Estimated by a model fitted to DFT

{"compound": "baddeleyite (ZrO2)", "system": "Mn_Zr-P_O complex", "method": "estimated HSE06", "binding energy (positive if they attract) (Mn_Zr(-1) + P_O(+4) → Mn_Zr–P_O(+3)) [eV]": 3.1}
{"compound": "α-Al2O3", "space_group": "R-3c", "system": "nearest-neighbour pair of Ge at a site normally held by Al and Sn occupying one Al site", "method": "estimated HSE06", "binding energy, neutral complex from neutral partners [eV]": 1.45}